Q: What does ML-r2SCAN+rVV10 with HSE06 band edges give for Ta(110) on PbF2(111) (fluorite structure)?
A: The n-type barrier height is 2.26 eV.

Task: estimate the ML-r2SCAN+rVV10 with HSE06 band edges result for a TiAl(101) coating on Mg-terminated cubic perovskite-type KMgF₃(001).
Answer: n-type barrier height 3.62 eV

Q: What does ML-r2SCAN+rVV10 with HSE06 band edges give for a Cd(0001) coating on scheelite-type LiYF₄(112)?
A: The n-type barrier height is 3.64 eV.

Q: What does ML-r2SCAN+rVV10 with HSE06 band edges give for Ag(001) on La-ended La2SiO5(010) (X1 oxyorthosilicate structure)?
A: The n-type barrier height is 2.52 eV.

Q: What does ML-r2SCAN+rVV10 with HSE06 band edges give for Ir(001) on AlPO4(10−12) (berlinite structure)?
A: The n-type barrier height is 3.45 eV.

Task: estimate the ML-r2SCAN+rVV10 with HSE06 band edges result for an Os(0001) coating on spinel-type ZnAl₂O₄(001).
Answer: n-type barrier height 2.87 eV

Q: What does ML-r2SCAN+rVV10 with HSE06 band edges give for Cr(110) on Ca-ended CaZrO3(010) (orthorhombic perovskite structure)?
A: The n-type barrier height is 1.34 eV.

Task: estimate the ML-r2SCAN+rVV10 with HSE06 band edges result for an In(101) coating on orthorhombic perovskite-type LaGaO₃(100).
Answer: n-type barrier height 1.69 eV

Q: What does ML-r2SCAN+rVV10 with HSE06 band edges give for a CuAu(101) coating on Sr-terminated orthorhombic perovskite-type SrHfO₃(010)?
A: The n-type barrier height is 3.04 eV.

Q: What does ML-r2SCAN+rVV10 with HSE06 band edges give for a NiAl(110) coating on cuprite-type Cu₂O(111)?
A: The n-type barrier height is 0.92 eV.

Q: What does ML-r2SCAN+rVV10 with HSE06 band edges give for Bi(0001) on SiO2(001) (α-cristobalite structure)?
A: The n-type barrier height is 3.04 eV.

Task: estimate the ML-r2SCAN+rVV10 with HSE06 band edges result for a Cd(0001) coating on monoclinic tungsten trioxide-type WO₃(001).
Answer: n-type barrier height 0.30 eV

Q: What does ML-r2SCAN+rVV10 with HSE06 band edges give for Na(110) on ZnGa2O4(001) (spinel structure)?
A: The n-type barrier height is 0.10 eV.

Task: estimate the ML-r2SCAN+rVV10 with HSE06 band edges result for Fe(110) on CaF2(110) (fluorite structure).
Answer: n-type barrier height 3.70 eV

Q: What does ML-r2SCAN+rVV10 with HSE06 band edges give for Pb(111) on WO3(−101) (monoclinic tungsten trioxide structure)?
A: The n-type barrier height is 0.08 eV.

Task: estimate the ML-r2SCAN+rVV10 with HSE06 band edges result for Co(0001) on ThO2(110) (fluorite structure).
Answer: n-type barrier height 2.95 eV